Surrogate-model predictions

{"compound": "indium (101) bonded to Mg-terminated magnesium diboride (0001) (aluminium diboride type)", "method": "ML-estimated r²SCAN+rVV10", "remark": "this method has passed no lab check, and failed one on pairs that react", "work of separation [J/m²]": 1.45}
{"compound": "PrPt2 (100) on La4Ti3O12 (10-14)", "method": "ML-estimated r²SCAN+rVV10", "remark": "this method failed a lab check: work of separation", "work of separation [J/m²]": 2.29}
{"compound": "nickel (111) bonded to molybdenum monocarbide (10−10) (tungsten carbide type)", "method": "ML-estimated r²SCAN+rVV10", "remark": "this method has passed no lab check, and failed one on pairs that react", "work of separation [J/m²]": 4.78}
{"compound": "YNi2 (111) on La2GeI2 (0001)", "method": "ML-estimated r²SCAN+rVV10", "remark": "this method failed a lab check: work of separation", "work of separation [J/m²]": 0.96}
{"compound": "zinc germanium arsenide (110) on strontium pyrotantalate (010)", "method": "ML-estimated r²SCAN+rVV10", "work of separation [J/m²]": 0.66}
{"compound": "hafnium (0001) bonded to tungsten disilicide (001) (molybdenum disilicide type)", "method": "ML-estimated r²SCAN+rVV10", "remark": "this method has passed no lab check, and failed one on pairs that react", "work of separation [J/m²]": 4.31}
{"compound": "tantalum nitride (10-10) (P-62m) on discandium carbide (10-10)", "method": "ML-estimated r²SCAN+rVV10", "work of separation [J/m²]": 3.34}
{"compound": "niobium (110) bonded to TaN-terminated tantalum nitride (10−11) (tungsten carbide structure)", "method": "ML-estimated r²SCAN+rVV10", "remark": "this method has passed no lab check, and failed one on pairs that react", "work of separation [J/m²]": 4.58}
{"compound": "silver subfluoride (01-11) on gold(I) bromide (001)", "method": "ML-estimated r²SCAN+rVV10", "remark": "this method failed a lab check: work of separation", "work of separation [J/m²]": 0.38}
{"compound": "PtSn2 (110) on Bi2In4S9 (001)", "method": "ML-estimated r²SCAN+rVV10", "remark": "this method failed a lab check: work of separation", "work of separation [J/m²]": 0.68}
{"compound": "platinum (100) on germanium (110)", "method": "ML-estimated r²SCAN+rVV10", "remark": "this method failed a lab check: work of separation", "work of separation [J/m²]": 4.25}
{"compound": "Sb2Te (0001) on platinum diselenide (0001)", "method": "ML-estimated r²SCAN+rVV10", "work of separation [J/m²]": 0.33}
{"compound": "bismuth (01-12) on strontium telluride (100)", "method": "ML-estimated r²SCAN+rVV10", "remark": "this method failed a lab check: work of separation", "work of separation [J/m²]": 0.45}
{"compound": "Fm-3m Au(110) on P4/nmm AgLaOS(102)", "method": "ML-estimated r²SCAN+rVV10", "remark": "this method failed a lab check: work of separation", "work of separation [J/m²]": 1.35}
{"compound": "Ir(001) on ZnGa2O4(001) (spinel structure)", "method": "ML-estimated r²SCAN+rVV10", "remark": "this method failed a lab check: a work of adhesion's change between two substrates", "work of separation [J/m²]": 1.57}
{"compound": "indium(I) bromide (010) on lead sulfide (110)", "method": "ML-estimated r²SCAN+rVV10", "work of separation [J/m²]": 0.42}
{"compound": "iron rhodium (100) on potassium chloride (110)", "method": "ML-estimated r²SCAN+rVV10", "remark": "this method failed a lab check: work of separation", "work of separation [J/m²]": 0.88}
{"compound": "SrAg5 (10-10) on magnesium hydride (100)", "method": "ML-estimated r²SCAN+rVV10", "remark": "this method failed a lab check: work of separation", "work of separation [J/m²]": 0.86}
{"compound": "ruthenium aluminide (100) on barium trisulfide (100)", "method": "ML-estimated r²SCAN+rVV10", "remark": "this method failed a lab check: work of separation", "work of separation [J/m²]": 3.51}
{"compound": "CuAu(101) on TiC(001) (rock salt structure)", "method": "ML-estimated r²SCAN+rVV10", "remark": "this method has passed no lab check, and failed one on pairs that react", "work of separation [J/m²]": 1.98}
{"compound": "Hf2Te (100) on magnesium (10-11)", "method": "ML-estimated r²SCAN+rVV10", "work of separation [J/m²]": 1.49}
{"compound": "platinum diphosphide (110) on lanthanum ferrite (100)", "method": "ML-estimated r²SCAN+rVV10", "work of separation [J/m²]": 1.59}
{"compound": "LuIr2 (111) on CoGa (111)", "method": "ML-estimated r²SCAN+rVV10", "work of separation [J/m²]": 4.08}
{"compound": "Ce(001) on Ta-ended TaN(0001) (ε-TaN structure)", "method": "ML-estimated r²SCAN+rVV10", "remark": "this method has passed no lab check, and failed one on pairs that react", "work of separation [J/m²]": 4.1}
{"compound": "P63/mmc Ti2AlN(0001) on Pbcn CaNb2O6(100)", "method": "ML-estimated r²SCAN+rVV10", "remark": "this method failed a lab check: work of separation", "work of separation [J/m²]": 0.48}
{"compound": "cubic tantalum nitride (100) on barium calcium tungstate (110)", "method": "ML-estimated r²SCAN+rVV10", "remark": "this method failed a lab check: work of separation", "work of separation [J/m²]": 2}
{"compound": "YCu5 (10-10) on lithium zinc nitride (110)", "method": "ML-estimated r²SCAN+rVV10", "remark": "this method failed a lab check: work of separation", "work of separation [J/m²]": 2.36}
{"compound": "titanium dioxide (101) (P4_2/mnm) on MgBe2N2 (10-11)", "method": "ML-estimated r²SCAN+rVV10", "work of separation [J/m²]": 1.26}
{"compound": "P213 CoSi(100) on Cmcm AgCuS(010)", "method": "ML-estimated r²SCAN+rVV10", "remark": "this method failed a lab check: work of separation", "work of separation [J/m²]": 1.68}
{"compound": "zinc (0001) bonded to dimolybdenum carbide (101) (ζ-Fe2N type)", "method": "ML-estimated r²SCAN+rVV10", "remark": "this method has passed no lab check, and failed one on pairs that react", "work of separation [J/m²]": 2.67}
{"compound": "SrPd5 (0001) on dicobalt silicide (001)", "method": "ML-estimated r²SCAN+rVV10", "work of separation [J/m²]": 3.85}
{"compound": "Fm-3m Fe3Si(110) on Fm-3m BaO(100)", "method": "ML-estimated r²SCAN+rVV10", "remark": "this method failed a lab check: work of separation", "work of separation [J/m²]": 1.27}